Estimates, from a fitted model

# ML-estimated total thermal conductivity [W m⁻¹ K⁻¹]; ML-estimated formation energy [eV/atom]
CsLaW2O8: 2.1 -2.68
Ca$_{2.97}$Fe$_{0.03}$Al$_{2}$Si$_{3}$O$_{12}$H$_{0.28}$: 6.0 -3.40
Ge$_{0.9}$O$_{0.1}$: 5.1 -0.20
Ga$_{4}$Se$_{3}$: 1.6 -0.59
CsAg$_{2}$Br$_{3}$: 0.17 -1.03
NaAg$_{2}$BiCl$_{6}$ (Fm$\bar{3}$m): 0.27 -1.06
Ir$_{0.58}$Rh$_{0.3492}$Ni$_{0.0108}$Se$_{2}$: 3.3 -0.43
KBa2H8O8: 1.3 -1.60
V$_{0.5}$P$_{1.5}$O$_{5}$: 3.4 -2.35
La$_{0.79}$Lu$_{0.21}$As: 2.0 -1.64
CuCo$_{0.4}$Sn$_{1.6}$S$_{4}$: 1.1 -0.52
CsInHfS4: 0.9 -1.43
Tb1.64Bi2.36S6: 0.71 -1.13
TiAg$_{2}$F$_{6}$ (Fm$\bar{3}$m): 0.75 -2.47
GdPtF$_{7}$: 1.8 -2.73
Li$_{2}$YGdF$_{8}$: 3.7 -4.03
Tl$_{9}$LaTe$_{6}$: 0.45 -0.49
Li2PdH6O6: 2.1 -1.23
LiLaS$_{2}$: 1.8 -2.12
CuGeTe: 16 -0.09
Fe2Si0.95Ge0.05O4: 2.8 -2.17
Hf$_{3}$Ni$_{2.8}$Pd$_{0.2}$Sb$_{4}$: 2.7 -0.67
CsFe2Br5: 0.76 -1.15
Tl$_{2}$AsSe$_{2}$: 0.38 -0.26
AgLaTe$_{2}$: 0.9 -1.18
CsAg$_{1.9}$K$_{0.1}$Br$_{3}$: 0.17 -1.08
K$_{0.7}$Cs$_{0.3}$MgBi: 2.0 -0.57
BaSnBiS$_{3}$Cl: 0.53 -1.21
Tm$_{0.9504}$Ho$_{0.0096}$Te: 11 -1.58
Sc$_{3}$Ag$_{15}$SnS$_{14}$: 0.32 -0.62
Na$_{6}$O(SeO$_{4}$)$_{2}$: 2.2 -1.63
K$_{2}$Sr$_{2}$WTe$_{10}$ (P2$_{1}$/c): 0.73 -0.77